Estimated by a model fitted to DFT

## diamond cubic Si (Fd-3m), Pd_Si substitutional defect directly beside interstitial N
ML-estimated HSE06 results
remark: shallow levels aren't counted
ε(+1/0) above the valence band maximum: 0.38 eV

## beta-Ga2O3, one Ga atom in an interstitial position next to P on the O sublattice
ML-predicted HSE06 results
remark: shallow levels aren't counted
+4/+2 level relative to the VBM: 1.41 eV

## wurtzite ZnO, Mo atom occupying a Zn site next to Nb on the Zn site
surrogate HSE06 results
remark: shallow levels aren't counted
transition level above valence band (+3/+2): 1.63 eV

## monoclinic ZrO2, nearest-neighbour configuration of the Sb_Zr substitutional defect and one B atom in place of a host Zr atom
ML-estimated HSE06 results
remark: shallow levels aren't counted
ε(0/-2) − E_V: 3.64 eV

## sinoite (Si2N2O), iron substituting for silicon next to lithium at a silicon site
ML-predicted HSE06 results
remark: shallow levels aren't counted
thermodynamic charge transition level (-4/-5) from the valence band: 5.73 eV

## InGaZnO4 (P2/m), Ag on In's site next to Se on O's site, an ordered alloy
ML-HSE06 results
remark: shallow levels aren't counted
0/-1 thermodynamic level (from VBM): 1.6 eV

## C (Fd-3m), nearest-neighbour pair of the Na interstitial and the Li_C substitutional defect
surrogate HSE06 results
remark: shallow levels aren't counted
location of ε(0/-1) above the valence band edge: 2.18 eV

## hexagonal La2O3, Ba at a site normally held by La adjacent to Ti at a site normally held by La
ML-estimated HSE06 results
remark: shallow levels aren't counted
energy of the 0/-1 transition above the valence band top: 4 eV

## monoclinic HfO2, interstitial O beside substitutional Al on the Hf sublattice
ML-HSE06 results
remark: shallow levels aren't counted
+2/+1 thermodynamic level (from VBM): 0.38 eV

## fluorite CaF2, Zn atom occupying a Ca site beside Cl at a F site
ML-estimated HSE06 results
remark: shallow levels aren't counted
transition level above valence band (+1/0): 1.86 eV

## low quartz (SiO2), Mg on Si's site next to a vacancy of Si
ML-estimated HSE06 results
remark: shallow levels aren't counted
location of ε(+1/0) above the valence band edge: 1.05 eV

## α-Al2O3, K on Al's site next to Y on Al's site
ML-estimated HSE06 results
remark: shallow levels aren't counted
transition level above valence band (+1/0): 0.7 eV